1. Pb<sub>3</sub>Li<sub>2</sub>Br<sub>8</sub> (C2/m): ML-r2SCAN+rVV10 predicted minimum direct band gap 3.42 eV